Estimates, from a fitted model

# ML-estimated specific electrical resistance [μΩ cm]; ML-estimated room-temperature thermal conductivity [W/(m K)]; ML-estimated bulk modulus [GPa]
Al$_{0.91}$Si$_{0.09}$: 9 90 80
Si$_{29}$Rh$_{71}$: 90 10.9 236
DyCu3Ge: 37 21.7 106
Rh$_{0.3}$Ni$_{0.7}$: 10 78 207
MoGe: 130 10.3 197
SmRhZn: 52 15.8 95
Sr$_{21}$Cu$_{8}$Bi$_{5.6}$Pb$_{1.4}$Ir$_{12}$: 90 5.6 54
ZnFe: 22 41.2 119
Gd$_{0.01}$Sm$_{3.99}$B$_{3}$C$_{4}$: 78 16.6 122
P6$_{3}$/mcm Ti$_{5.024}$Si$_{2.504}$Ga$_{0.3304}$Pd$_{0.1416}$: 100 9.0 138
MgPtNi: 25 31.9 149
Pd$_{2}$LuGe: 90 9.9 134
FNdSi: 100 8.2 92
AgBiY: 63 1.41 65
RbCu$_{2}$Se$_{2}$: 140 4.31 36.6
Ti$_{5.04}$Al$_{0.4992}$Si$_{2.44}$Ni$_{0.0208}$: 90 9.3 135